Machine-learning estimates, not calculations

ML-HSE06 predicts that a complex of Fe substituting for In and substitutional Al on the Ga site at nearest-neighbour separation in CuAu-type InGaAs2 (an ordered alloy) (remark: shallow levels aren't counted) has a transition level above valence band (0/-1) of 0.4 eV. surrogate HSE06 predicts that a complex of Ta at a Hf site and a Ti_Hf substitution in monoclinic HfO2 has a charge-conserving binding energy for Ta_Hf(+1) + Ti_Hf(+1) → Ta_Hf–Ti_Hf(+2) of -0.12 eV. ML-HSE06 gives Li substituting for Zr directly beside the Ba_Zr substitutional defect in monoclinic ZrO2 a binding energy (positive if they attract) (Ba_Zr(-2) + Li_Zr(-3) → Ba_Zr–Li_Zr(-5)) of -0.46 eV. surrogate r2SCAN gives As atom at an interstitial site [0] in zinc-blende ZnSe an energy barrier for diffusion (excluding formation) of 0.5 eV.